# Neural-network predictions for possibly hypothetical materials

- LiAuBr4 (space group P21/c): ML-r2SCAN+rVV10 zero point energy 24 meV/atom
- tetragonal Mn6Zn2Ga3SbRh6 (space group I-42d): ML-r2SCAN mean sound speed 2.9 km/s